Machine-learning estimates, not calculations

formula, theory, remark, work of separation W_sep [J/m²]
tetragonal YSi₂(101) covered by Au(100), ML-r2SCAN+rVV10, -, 2.8
OsO₂(101) with a Pb(001) overlayer, ML-r2SCAN+rVV10, "this method has passed no lab check, and failed one on pairs that react", 1.1
NbN(001) with a CuZn(110) overlayer, ML-r2SCAN+rVV10, "this method has passed no lab check, and failed one on pairs that react", 1.8
Ba₂ZnN₂(101) covered by CoGe(110), ML-r2SCAN+rVV10, this method failed a lab check: work of separation, 1.3
SrF₂(110) with an Au(111) overlayer, ML-r2SCAN+rVV10, this method failed a lab check: a work of adhesion's change between two substrates, 0.4
Ca₃PN(110) covered by PdCoO₂(0001), ML-r2SCAN+rVV10, this method failed a lab check: work of separation, 3
LuRh₂(100) covered by β-MoTe₂(001), ML-r2SCAN+rVV10, -, 1.6
GaP(111)B covered by Ca(111), ML-r2SCAN+rVV10, this method failed a lab check: work of separation, 2.4